ML-r2SCAN gives glassy 57.7SrO-25.8SiO2-13.4MgO-3.1La2O3 (mol%) (remark: a learned potential made the glass) a formation energy E_f of -3.15 eV/atom.
ML-r2SCAN predicts that SrSn2 (P63/mmc) has a room-temperature resistivity of 49 μΩ-cm.
ML-r2SCAN+rVV10 gives La3InS6 (R3m) (remark: without LO-TO splitting) a highest Γ-point phonon frequency of 332 cm-1.
ML-r2SCAN predicts that CdGa5As5Se2 (Cm) (temperature: 300) has an isotope-pure κph at T = 300 K, averaged over directions (BTE, r2SCAN) of 7.7 W m⁻¹ K⁻¹.
ML-r2SCAN gives the (21-30) surface of La2Pd (P6/mmm) an E_vac − EF of 2.71 eV.
ML-r2SCAN predicts that Ca2YSnC2 (I4/m) has a formation energy of -0.39 eV/atom.
ML-r2SCAN+rVV10 predicts that amorphous Si44Sb7Te41S8 (remark: a learned potential made the glass) has a ΔEf of 0.00 eV/atom.
an ML model of the study of adsorption in HSE06 (starting from r2SCAN's structures) predicts that the (110) surface plane of ZnS (zinc sulfide) (F-43m) has a HSE06 adsorption energy of H of 1.82 eV.
ML-r2SCAN+rVV10 predicts that Li3NpPu2Se6 (C2/m) has an incompressibility of 46.0 GPa.
ML-RPBE gives the Sc4BiAsTe2(111) surface (P2/m) a RPBE Ead(CO) of -0.69 eV.
ML-r2SCAN+rVV10 with HSE06 band edges gives substitutional Pb on the Bi site in Bi(HSeO3)(SeO3) (Cc) (growth conditions giving the lowest defect formation energy) (remark: further charges may be stable) an energy of defect formation with the Fermi level at the gap centre of -0.22 eV.
ML-r2SCAN+U gives SrCo2Fe(AsO4)3 (Imma) a predicted band gap of 2.14 eV.
ML-r2SCAN gives the dilute limit of Co doping in omega-phase titanium a heat of solution with respect to the pure elemental solute of 0.57 eV.
ML-r2SCAN predicts that a neutral missing C atom in YTi6C3N3 (P63/m) (carbon-rich environment) has a ΔEf of 1.92 eV.
ML-r2SCAN gives glassy Zn0.64B0.36O0.416N0.509 (remark: a learned potential made the glass) a static dielectric constant of 10.7.
ML-r2SCAN predicts that the In–Sr antisite pair in SrIn2 (Imma) (charge: 0) has a site-exchange energy for two neighboring atoms of 2.60 eV.
ML-DD-r2SCANH with spin-orbit coupling predicts that Cu2MgSiS4 (Pmn21) has a predicted band gap of 3.42 eV.
ML-r2SCAN gives the interface between ZrLa and a-Al2O3 (remark: a learned potential made the glass) a work of separation W_sep without relaxation of 2.90 J/m^2.
ML-r2SCAN+U predicts that YAlCr8B2O18 (P21) has a formation energy of -2.63 eV/atom.
ML-r2SCAN gives the La2Rh3Au4(013) surface (Fmmm) an E_vac − EF of 3.94 eV.
ML-PBEsol predicts that Mg2Ag8Sn (C2/m) has a formation energy of -0.09 eV/atom.
ML-HSE06 gives LiCo2V3O8 (R-3m) a formation energy of -2.26 eV/atom.
ML-RPBE predicts that the MgSr2Al(211) surface (Fm-3m) has a RPBE Ead(CO) of -1.02 eV.
ML-HSE06 gives the ordered Zn0.75Hg0.25Te(100) surface (P-43m) (from the bulk band edges) an ionization potential (IP) of 5.32 eV.